Machine-learning estimates, not calculations

Q: What does ML-estimated r2SCAN give for interstitial cobalt diffusion in HfO2 in P21/c (monoclinic, q = +1)?
A: The migration barrier is 2.95 eV.

Task: estimate the surrogate r2SCAN result for vacancy-mediated beryllium diffusion on the zirconium sublattice in ZrO2 in P21/c (monoclinic, q = -6).
Answer: migration barrier 1.84 eV

Task: estimate the ML-estimated r2SCAN result for vacancy-mediated nitrogen diffusion on the silicon sublattice in SiC in P63mc (4H, q = +2).
Answer: migration barrier 6.66 eV

Q: What does estimated r2SCAN give for interstitial sulfur diffusion in SnO in P4/nmm (tetragonal, q = 0)?
A: The migration barrier is 0.84 eV.

Q: What does ML-estimated r2SCAN give for interstitial cobalt diffusion in Si in Fd-3m (diamond-cubic, q = -1)?
A: The migration barrier is 0.35 eV.

Task: estimate the ML-predicted r2SCAN result for Ba migration by the vacancy mechanism in TiSi2 in Fddd (C54, on Si's site, paired with a vacancy of Si).
Answer: migration barrier 1.89 eV

Task: estimate the ML-r2SCAN result for interstitial silicon diffusion in Cu2O in Pn-3m (cuprite, q = +4).
Answer: migration barrier 1.19 eV

Q: What does surrogate HSE06 give for interstitial potassium diffusion in BN in F-43m (zinc-blende, q = +1)?
A: The migration barrier is 1.79 eV.